Compound, Symmetry, Case, Method, Remark, (0/−) acceptor level above the valence band [eV]
boron trioxide, "Cmc21, no. 36", substitutional beryllium impurity at the boron site (BeB), ML-HSE06, further charges may be stable, 1.29
yttrium scandate, "Pnma, no. 62", antisite scandium on the yttrium sublattice (ScY), ML-r2SCAN with HSE06 band edges, further charges may be stable, 5.60
lithium orthotantalate, "P2/c, no. 13", antisite lithium on the tantalum sublattice (LiTa), ML-r2SCAN with HSE06 band edges, further charges may be stable, 1.91
andalusite (Al2SiO5), -, substitutional magnesium impurity at the aluminum site (MgAl), ML-HSE06, further charges may be stable, 1.14
BeGeN2, I-42d, Li on Be's site, ML-DD-RSH-CAM, further charges may be stable, 1.03
Ca5Al2P6, "Pbam, no. 55", substitutional germanium impurity at the phosphorus site (GeP), ML-r2SCAN with HSE06 band edges, further charges may be stable, 0.66
calcium metagermanate, "Pnma, no. 62", substitutional nitrogen impurity at the oxygen site (NO), ML-HSE06, further charges may be stable, 2.26
Ca3GeTeS3, I23, Li on Ca's site, ML-r2SCAN with HSE06 band edges, further charges may be stable, 0.26
Li3LaN2, P21/c, La vacancy, ML-r2SCAN with HSE06 band edges, further charges may be stable, 0.80
molybdenum dinitride, "Fd-3m, no. 227", substitutional niobium impurity at the molybdenum site (NbMo), ML-r2SCAN with HSE06 band edges, further charges may be stable, 0.27
Ag2SeO3, P21/c, N on O's site, ML-r2SCAN with HSE06 band edges, further charges may be stable, 1.35
zinc sulphide, "R3m, no. 160", substitutional lithium impurity at the zinc site (LiZn), ML-HSE06, further charges may be stable, 0.23
Mg4Se3Te, "Pmn21, no. 31", tellurium vacancy defect (VTe), ML-DD-RSH-CAM, further charges may be stable, 3.81
tungsten diselenide, "P63/mmc, no. 194", substitutional manganese impurity at the tungsten site (MnW), ML-HSE06, further charges may be stable, 0.77
tungsten disulfide, "P63/mmc, no. 194", substitutional nitrogen impurity at the sulfur site (NS), ML-r2SCAN+rVV10 with HSE06 band edges, further charges may be stable, 0.15
Ba3Ti4Ta4O21, "C2/c, no. 15", substitutional copper impurity at the titanium site (CuTi), ML-HSE06, further charges may be stable, 1.11